Compound; Theory; Valence band offset ΔE_v (positive if lower in the substrate) [eV]
film of cubic iron disulfide (100) on hexagonal molybdenum disulfide (0001); ML-r2SCAN+rVV10 with HSE06 band edges; -0.7
I-43d Bi4Si3O12(110) on P42/mnm GeO2(110); ML-r2SCAN+rVV10 with HSE06 band edges; 0.8